monoclinic Sr2ZnAsP in P21/m, No. 11 | ML-HSE06 | predicted energy gap: 1.26 eV
film of In (110) on Ba3As2O8 (01-15) | ML-r2SCAN+rVV10 (remark: this method failed a lab check) | work per unit area to separate the interface into two free surfaces: 0.52 J/m^2
amorphous Si17Ge17S49Se17 | ML-r2SCAN+rVV10 (remark: a learned potential made the glass) | Young's modulus (Y): 13.9 GPa
Pd(111) on MgO(001) (rock salt structure) | ML-r2SCAN+rVV10 with HSE06 band edges | Ec − EF at the interface: 4.13 eV
hexagonal Rb6SrO4 in P63mc, No. 186 | ML-r²SCAN | average electron effective mass: 0.46 m0
RbMoO2F3 in Imma, Mo on F's site, in the growth that favours it most | ML-r2SCAN+rVV10 with HSE06 band edges (remark: further charges may be stable) | defect formation energy at mid-gap: 2.03 eV
Sc2InSnPd4 in I-42m | ML-PBEsol | modulus of rigidity: 37.1 GPa
cubic Na4Ga3Ti3O12Cl in P-43n, No. 218 | ML-HSE06 | predicted energy gap: 6.01 eV
Cs2PbTe3O12 in R-3m, (10-14) surface | an ML model of the study of adsorption in HSE06+D4 (starting from r2SCAN's structures) | ΔE_ads(OH) at the HSE06-D4 level: 0.76 eV
Os (0001) on MoSi2 (001) (molybdenum disilicide type) | ML-r2SCAN+rVV10 (remark: this method failed a lab check) | reversible work per unit area to separate the interface into two free surfaces: 4.83 J/m^2
InAs/In0.3125Al0.6875Sb heterojunction on a (001) InAs substrate | ML-HSE06 + spin-orbit coupling (remark: this method failed a lab check) | ΔEv (first layer relative to the second layer): -0.47 eV
non-crystalline Sn7Nb7Te86 (at.%) | ML-r2SCAN with HSE06's shift (remark: a learned potential made the glass; this method failed a lab check) | predicted Tauc band gap: 0.44 eV
Sc2Al3Si2 in C2/m, (010) surface | ML-r²SCAN | WF: 4.16 eV
orthorhombic Al14ZnAg14Se21S8 in Amm2, No. 38 | ML-r²SCAN | αV/3 at room temperature: 5.8 ppm/°C
orthorhombic Ba2LuMnS5 in Cmc21, No. 36 | ML-r2SCAN+rVV10 | predicted energy gap: 0.06 eV
tetragonal Ni2GaBiSe4 in I-42m, No. 121, (102)-oriented surface | ML-r²SCAN | valence band maximum below the vacuum level: 4.98 eV